# Approximate values from a learned model for real and hypothetical materials (not simulated directly)

[ML-r²SCAN] ScHfSbO₆ (space group P3̄1c): vibrational Helmholtz free energy at 298 K = 46 meV per atom
[ML-r²SCAN] Sc₆CuAl₃ (space group P2₁/c): imaginary part of the interband dielectric function at 1.25 eV = 30.2
[ML-r²SCAN] BaMg₁₀Au₂ (space group Fmmm): √⟨v_F²⟩ = 5.87 ×10⁵ m/s
[ML-r²SCAN+rVV10] Sr₂SiSe₅ (space group P2₁2₁2): energy separation between the two highest valence bands = 0.002 eV
[ML-r²SCAN+rVV10] GaGeBiTe (space group R3m): max. plasma freq. = 0.71 eV
[ML-r²SCAN] HfO(SO4) (space group C2/c): average LO phonon energy = 67.9 meV
[ML-r²SCAN+rVV10 shifted to the HSE06 gap] Fr3Hg2Cl2F5 (space group I4/mmm): direct absorption edge (α = 10 μm⁻¹) = 4.82 eV
[ML-r²SCAN] Hf5TiRu4 (space group P4/mmm): R at λ = 450 nm = 46.7 %
[ML-r²SCAN] MgGeSbAu₇ (space group R3): elastic constant C11 = 131 GPa
[ML-r²SCAN] Sc₃SiNiIr (space group Imm2): net magnetization = 0.022 T
[ML-r²SCAN + SOC] C2O6AlBr3Te (space group Pbcm): bandgap (r2SCAN, SOC included) = 3.11 eV
[ML-r²SCAN+rVV10] ordered Cs₂Te₀.₈S₀.₂ (space group I4/m): DOS effective mass md* of the conduction band = 0.35 m_e
[ML-r²SCAN] Hf₃Rh₂Cu₂ (space group C2/m): max. plasma freq. = 3.83 eV
[ML-r²SCAN] AlInAgPS₂ (space group P4/mmm), for T = 300 K: phonon frequency below which 50% of the heat is carried = 67.1 cm-1
[ML-r²SCAN] Gd₃ZnGa (space group C2/m): interconnect figure of merit ρλ = 33.2 ×10⁻¹⁶ Ω m²
[ML-r²SCAN + SOC] C₁₂H₂₀N₁₂K₂NiO₁₈ (space group P1̄): CB spin-splitting coefficient α = 0.0000 eV Å